Machine-learning estimates for known or invented materials (not simulated directly).

Formula & Space group & Method & Predicted band gap E_g [eV] \\
\hline
Mg3Ga10As12 & P3m1 & ML-DD-r2SCANH with spin-orbit coupling & 1.02 \\
Rb3GeTe3 & C2/c & ML-DD-RSH-CAM with spin-orbit coupling & 2.47 \\
C16H15ClN2O6 & P-1 & ML-HSE & 3.16 \\
SrZn4S5 & P2_13 & ML-HSE & 3.22 \\
KMgAsO4 & Pc & ML-HSE & 5.75 \\
C18H8O2S2 & P2_1/c & ML-HSE & 2.34 \\
TaO2F & P3m1 & ML-HSE & 4.88 \\
Sc3AuN & R-3c & ML-HSE & 0.00 \\